These calculated values have been blurred a little, so none is exact.

The approximate r2SCAN+rVV10 with HSE06 band edges CBM of the film relative to the substrate for an orthorhombic CaZrO₃(001)/cubic CoCr₂O₄(110) heterostructure is about 0.3 eV.
The value we adopt for the approximate r2SCAN+rVV10 with HSE06 band edges CBM of the film relative to the substrate of an orthorhombic SrH₂(001)/monoclinic LaNbO₄(110) heterostructure is about 0.3 eV.
Property: CBM of the film relative to the substrate; system: a fluorite CaF₂(111)/antifluorite Mg₂Si(111) heterostructure; approximate r2SCAN+rVV10 with HSE06 band edges value: about 2.3 eV.
Here the CBM of the film relative to the substrate for a monoclinic As₂Te₃(001)/rhombohedral La₂GeI₂(0001) heterostructure is given by approximate r2SCAN+rVV10 with HSE06 band edges as 0.7 eV.
Density functional theory with approximate r2SCAN+rVV10 with HSE06 band edges puts the CBM of the film relative to the substrate for a cubic Dy₂O₃(110)/tetragonal InGaSb₂(112) [zincblende (110)] heterostructure (remark: 4f levels left out) at about 2.92 eV.
Based on approximate r2SCAN+rVV10 with HSE06 band edges, the CBM of the film relative to the substrate for I4/mmm Sr4As2O(001) on F-43m YPtSb(100) is estimated at -0.1 eV.
In the case of a cubic RuSi(110)/cubic GaN(110) heterostructure, the CBM of the film relative to the substrate from approximate r2SCAN+rVV10 with HSE06 band edges is -0.3 eV.
With approximate r2SCAN+rVV10 with HSE06 band edges, the CBM of the film relative to the substrate for Fd-3m C(110) on F-43m NbFeSb(110) is 5.29 eV.
Density functional theory with approximate r2SCAN+rVV10 with HSE06 band edges puts the CBM of the film relative to the substrate for a monoclinic ScNbO₄(110)/rhombohedral GeTe(112̄0) heterostructure at about 0.55 eV.
The table lists the approximate r2SCAN+rVV10 with HSE06 band edges CBM of the film relative to the substrate for a rhombohedral RbHoS₂(0001)/tetragonal BaTe₂(112) heterostructure (remark: 4f levels left out) as 1.8 eV.
Going by approximate r2SCAN+rVV10 with HSE06 band edges, the CBM of the film relative to the substrate for a hexagonal CdS(101̄0)/trigonal CaZn₂P₂(0001) heterostructure should be -0.05 eV.
Here the CBM of the film relative to the substrate for a cubic CdSe(111)A/rhombohedral Bi₂Se₃(0001) heterostructure is given by approximate r2SCAN+rVV10 with HSE06 band edges as about 1.4 eV.
Question: For a hexagonal MoTe₂(0001)/cubic CoCr₂O₄(111) heterostructure, what is the CBM of the film relative to the substrate in approximate r2SCAN+rVV10 with HSE06 band edges? Answer: -1.35 eV.
Checked the approximate r2SCAN+rVV10 with HSE06 band edges CBM of the film relative to the substrate for an orthorhombic Zn₂SnO₄(001) [spinel (100)]/orthorhombic SrN₆(001) heterostructure and got about -1.85 eV.
Entry for a cubic InAs(110)/cubic InP(110) heterostructure: approximate r2SCAN+rVV10 with HSE06 band edges CBM of the film relative to the substrate = about -0.93 eV.
Note on Cmcm Sr2Ta2O7(010) on Pnma YScO3(001): CBM of the film relative to the substrate with approximate r2SCAN+rVV10 with HSE06 band edges is about -3.87 eV.
